Estimates, from a fitted model

Columns: ML-estimated Debye temperature θ_D [K]; ML-estimated bulk modulus B [GPa]; ML-estimated average volume per atom [Å³]; ML-estimated highest optical mode frequency [cm^-1]
LaNi0.06Pd1.94As2 is 258 100 18.9 229
NbZrTaTiB is 334 150 16.4 501
CO0.017Ta0.79Ti0.153V0.04 is 621 320 10.8 734
ZnGaAgSe3 is 223 57 24 268
Na2AlC0.79N0.21 is 366 40 19.3 922
Ba0.24Sr0.76In3 is 191 38 29 163
TbGe3Rh is 291 100 18.5 276
Ag0.144Na0.156TaS2 is 242 77 19.5 443
Dy5IPb3 is 181 58 28 162
Ge1.928Sb1.82Te4.64Pb0.5946In0.0184 is 180 38 30 179
YPAu is 278 110 19.9 286
Ca3Ir2S7 is 277 76 21 380
Ca2Ti2B2O [I4/mmm] is 524 100 15.2 706
Ba2Zn2FeAs2O2 is 249 64 19.3 415
BaNiAsF is 258 64 19.8 279
LaBi3Rh is 164 75 27 173
KRbO [Pnma] is 219 29 23 279
YbTi4Si is 357 110 18.1 368
MgFeSb is 288 66 18.8 282
DySi2Os is 327 160 17.1 422
DyBi2P3 is 207 55 24 371
HfNbTiNiGd is 225 100 19.8 257
Nd3ZrAs5 is 276 80 23 239
Ge3Sb14Se24 is 199 42 26 220
SAu7Al2 is 144 120 17.1 288
VZrHfNbMo is 257 140 18.5 268
YbPtSi is 234 140 18.2 323
TmTlIn is 165 64 25 148
La3Pt3Sb4 is 221 100 24 178
RbPrGa4 [P6/mmm] is 245 43 25 231
AlGeTe is 224 31 27 402
GaGeS3 is 253 40 21 431